Machine-learning estimates, not calculations

Q: What does ML-HSE06 give for one F atom in an interstitial position and La occupying one Hf site side by side in monoclinic HfO2 in P21/c?
A: The neutral-state association energy is 1.79 eV.

Task: estimate the surrogate HSE06 result for substitutional B on the C site and Na on the C sublattice on neighbouring sites in 3C-SiC in F-43m (remark: shallow levels aren't counted).
Answer: transition level above valence band (0/-1) 1.55 eV